Machine-learning estimates, not calculations

Compound	Space group	Case	Method	Result
2H-molybdenum disulfide	-	As_Mo-Na_Mo associate	estimated HSE06 hybrid DFT	E_bind (isolated defects minus complex) for E_F at the CBM -0.38 eV
InGaZnO4	P2/m	Lu on Zn's site next to Ta on In's site, an ordered alloy	ML-estimated HSE06 hybrid DFT	E_bind (isolated defects minus complex) for E_F at midgap -0.38 eV
monoclinic HfO2	P21/c	As on Hf's site next to Zr on Hf's site	ML-estimated HSE06 hybrid DFT	E_bind (isolated defects minus complex) for (As_Hf-Zr_Hf)^• formed from As_Hf^• + Zr_Hf^× 0.04 eV
gallium nitride	-	F_N-O_i associate	ML-estimated HSE06 hybrid DFT	E_bind (isolated defects minus complex) for (F_N-O_i)^× formed from F_N^•• + O_i′′ 4.31 eV
monoclinic gallium oxide	-	P_Ga-Si_O associate	ML-HSE06 hybrid DFT	E_bind (isolated defects minus complex) for (P_Ga-Si_O)^•• formed from P_Ga^•• + Si_O^× 1.04 eV
zinc-blende SiGe	F-43m	Ca on Ge's site next to interstitial Li, an ordered alloy	ML-HSE06 hybrid DFT	E_bind (isolated defects minus complex) for neutral pair from neutral constituents 1.51 eV
3C-SiC	F-43m	P on Si's site next to vanadium (V, which isn't a vacancy) on Si's site	estimated HSE06 hybrid DFT	E_bind (isolated defects minus complex) for (P_Si-vanadium_Si)^•• formed from P_Si^• + vanadium_Si^• -0.46 eV
monoclinic ordered Hf0.5Zr0.5O2	Pc	Fe_Zr-Va_Hf associate, an ordered alloy	surrogate HSE06 hybrid DFT	E_bind (isolated defects minus complex) for E_F at the CBM -1.28 eV
rutile SnO2	P42/mnm	S on O's site next to interstitial F	ML-HSE06 hybrid DFT	E_bind (isolated defects minus complex) for (S_O-F_i)′ formed from S_O^× + F_i′ 0.3 eV
α-quartz silica	P3_221	Br_O-Zr_Si associate	ML-predicted HSE06 hybrid DFT	E_bind (isolated defects minus complex) for (Br_O-Zr_Si)′ formed from Br_O′ + Zr_Si^× 0.86 eV
C	Fd-3m	Al on C's site next to interstitial Ni	surrogate HSE06 hybrid DFT	E_bind (isolated defects minus complex) for (Al_C-Ni_i)^• formed from Al_C^× + Ni_i^• 1.96 eV
beta-silicon nitride	-	La_Si-P_Si associate	ML-HSE06 hybrid DFT	E_bind (isolated defects minus complex) for (La_Si-P_Si)′′′′ formed from La_Si′ + P_Si′′′ -0.71 eV
zinc selenide	-	S_Se-Si_Zn associate	estimated HSE06 hybrid DFT	E_bind (isolated defects minus complex) for (S_Se-Si_Zn)^× formed from S_Se^× + Si_Zn^× 0.4 eV
silicon	-	Cu_i-Ni_i associate	ML-estimated HSE06 hybrid DFT	E_bind (isolated defects minus complex) for E_F at midgap 0.12 eV
α-alumina	R-3c	Hf_Al-Te_O associate	ML-predicted HSE06 hybrid DFT	E_bind (isolated defects minus complex) for (Hf_Al-Te_O)^• formed from Hf_Al^• + Te_O^× 0.41 eV
zinc-blende InP	F-43m	Lu on In's site next to interstitial Li	ML-HSE06 hybrid DFT	E_bind (isolated defects minus complex) for neutral pair from neutral constituents 0.02 eV